ML-HSE06 with spin–orbit coupling predicts that the Al0.0625Ga0.9375As0.0625Sb0.9375/In0.75Al0.1875Ga0.0625As interface grown on Zn0.125Cd0.875Se(001) (remark: this method failed a lab check) has a conduction band lineup (In0.75Al0.1875Ga0.0625As measured from Al0.0625Ga0.9375As0.0625Sb0.9375) of -0.69 eV.
ML-HSE06 with spin–orbit coupling predicts that the In0.0625Al0.5Ga0.4375Sb/In0.625Ga0.375As0.625Sb0.375 interface grown on GaP(001) (remark: this method failed a lab check) has a conduction band lineup (In0.625Ga0.375As0.625Sb0.375 measured from In0.0625Al0.5Ga0.4375Sb) of -0.12 eV.
ML-HSE06 with spin–orbit coupling predicts that the GaAs0.125Sb0.875/In0.1875Al0.8125Sb interface grown on In0.6875Ga0.3125As(001) (remark: this method failed a lab check) has a conduction band lineup (In0.1875Al0.8125Sb measured from GaAs0.125Sb0.875) of 0.19 eV.
ML-HSE06 with spin–orbit coupling gives the Al0.4375Ga0.5625As/Si0.03125Ge0.84375Sn0.125 interface grown on In0.25Al0.25Ga0.5As0.3125P0.6875(001) (remark: this method failed a lab check) a conduction band lineup (Si0.03125Ge0.84375Sn0.125 measured from Al0.4375Ga0.5625As) of -0.42 eV.
ML-HSE06 with spin–orbit coupling predicts that the In0.5Ga0.5As/GaAs interface grown on In0.5Ga0.5As(001) (remark: this method failed a lab check) has a conduction band lineup (GaAs measured from In0.5Ga0.5As) of 0.22 eV.
ML-HSE06 with spin–orbit coupling gives the In0.625Al0.375P/Si0.46875Ge0.53125 interface grown on InP(110) (remark: this method failed a lab check) a conduction band lineup (Si0.46875Ge0.53125 measured from In0.625Al0.375P) of -0.57 eV.
ML-HSE06 with spin–orbit coupling predicts that Al0.6875Ga0.3125As/GaAs0.8125P0.1875 on GaAs(001) (remark: this method failed a lab check) has a conduction band lineup (GaAs0.8125P0.1875 measured from Al0.6875Ga0.3125As) of -0.15 eV.
ML-HSE06 with spin–orbit coupling gives the Ge/Al0.75Ga0.25As0.75P0.25 interface grown on Si(001) (remark: this method failed a lab check) a conduction band lineup (Al0.75Ga0.25As0.75P0.25 measured from Ge) of -0.20 eV.
ML-HSE06 with spin–orbit coupling gives the GaAs0.1875Sb0.8125/InAs0.8125Sb0.1875 interface grown on In0.34Al0.66As(110) (remark: this method failed a lab check) a conduction band lineup (InAs0.8125Sb0.1875 measured from GaAs0.1875Sb0.8125) of -0.62 eV.
ML-HSE06 with spin–orbit coupling predicts that Sn/ZnS0.5Te0.5 on AlP0.375Sb0.625(110) (remark: this method failed a lab check) has a conduction band lineup (ZnS0.5Te0.5 measured from Sn) of 0.18 eV.
ML-HSE06 with spin–orbit coupling gives In0.1875Al0.0625Ga0.75As/ZnSe on GaAs0.875P0.125(110) (remark: this method failed a lab check) a conduction band lineup (ZnSe measured from In0.1875Al0.0625Ga0.75As) of 0.13 eV.
ML-HSE06 with spin–orbit coupling gives InP/CdS0.125Se0.875 on GaAs(001) (remark: this method failed a lab check) a conduction band lineup (CdS0.125Se0.875 measured from InP) of -0.41 eV.
ML-HSE06 with spin–orbit coupling gives In0.4375Ga0.5625P0.1875Sb0.8125/In0.4375Ga0.5625As0.5Sb0.5 on InAs(001) (remark: this method failed a lab check) a conduction band lineup (In0.4375Ga0.5625As0.5Sb0.5 measured from In0.4375Ga0.5625P0.1875Sb0.8125) of -0.28 eV.
ML-HSE06 with spin–orbit coupling gives the In0.4375Ga0.5625As0.9375P0.0625/Al0.4375Ga0.5625As interface grown on In0.4375Al0.5625P(001) (remark: this method failed a lab check) a conduction band lineup (Al0.4375Ga0.5625As measured from In0.4375Ga0.5625As0.9375P0.0625) of 0.67 eV.
ML-HSE06 with spin–orbit coupling predicts that the In0.75Ga0.25As/Zn0.5625Mg0.4375Se interface grown on InP(001) (remark: this method failed a lab check) has a conduction band lineup (Zn0.5625Mg0.4375Se measured from In0.75Ga0.25As) of 0.91 eV.
ML-HSE06 with spin–orbit coupling predicts that the GaAs0.1875P0.3125Sb0.5/Zn0.75Cd0.25S0.8125Te0.1875 interface grown on Ge(110) (remark: this method failed a lab check) has a conduction band lineup (Zn0.75Cd0.25S0.8125Te0.1875 measured from GaAs0.1875P0.3125Sb0.5) of -0.18 eV.
ML-HSE06 with spin–orbit coupling predicts that the CdS0.6875Se0.3125/In0.8125Al0.1875As interface grown on InAs0.9375Sb0.0625(001) (remark: this method failed a lab check) has a conduction band lineup (In0.8125Al0.1875As measured from CdS0.6875Se0.3125) of -0.10 eV.
ML-HSE06 with spin–orbit coupling predicts that the CdS0.875Te0.125/GaAs interface grown on GaAs(110) (remark: this method failed a lab check) has a conduction band lineup (GaAs measured from CdS0.875Te0.125) of 0.49 eV.
ML-HSE06 with spin–orbit coupling gives the AlAs0.9375P0.0625/AlP interface grown on GaP(001) (remark: this method failed a lab check) a conduction band lineup (AlP measured from AlAs0.9375P0.0625) of -0.10 eV.
ML-HSE06 with spin–orbit coupling gives Al0.3125Ga0.6875Sb/GaAs0.125Sb0.875 on InAs(001) (remark: this method failed a lab check) a conduction band lineup (GaAs0.125Sb0.875 measured from Al0.3125Ga0.6875Sb) of -0.42 eV.
ML-HSE06 with spin–orbit coupling predicts that the In0.375Al0.625N/Mg0.25Cd0.0625Zn0.6875O interface grown on GaN(0001) (remark: this method failed a lab check) has a conduction band lineup (Mg0.25Cd0.0625Zn0.6875O measured from In0.375Al0.625N) of 0.19 eV.
ML-HSE06 with spin–orbit coupling predicts that the GaAs0.8125P0.1875/ZnSe0.75Te0.25 interface grown on Al0.875Ga0.125As(001) (remark: this method failed a lab check) has a conduction band lineup (ZnSe0.75Te0.25 measured from GaAs0.8125P0.1875) of 0.09 eV.
ML-HSE06 with spin–orbit coupling predicts that the Al0.125Ga0.875As/GaAs interface grown on InP(001) (remark: this method failed a lab check) has a conduction band lineup (GaAs measured from Al0.125Ga0.875As) of -0.08 eV.
ML-HSE06 with spin–orbit coupling predicts that the InSb/Hg0.625Zn0.375Te interface grown on CdTe(001) (remark: this method failed a lab check) has a conduction band lineup (Hg0.625Zn0.375Te measured from InSb) of -0.13 eV.